Surrogate-model predictions

C2/c Ta6S(100) on Pbcn W2C(010) / ML-estimated r2SCAN+rVV10 / interface separation energy 5.34 J/m²
Cr₃Si(110)/tetragonal GeO₂(110) interface / ML-estimated r2SCAN+rVV10 (remark: this method failed a lab check: work of separation) / interface separation energy 2.98 J/m²
Immm V3B4(110) on P63/mmc MnSb(10-10) / ML-estimated r2SCAN+rVV10 / interface separation energy 2.47 J/m²
TmIn₃(111)/CoSi₂(111) interface / ML-estimated r2SCAN+rVV10 / interface separation energy 2.35 J/m²